{"compound": "NbAlV3B3O16", "space_group": "Pnc2, #30", "method": "ML-r²SCAN", "k²_max (thickness-shear mode) [%]": 1.8}
{"compound": "(ZrO2)0.543(Ga2O3)0.235(ZnO)0.222 glass", "method": "ML-r2SCAN+rVV10", "remark": "a learned potential made the glass", "mean bond distance [Å]": 2.033}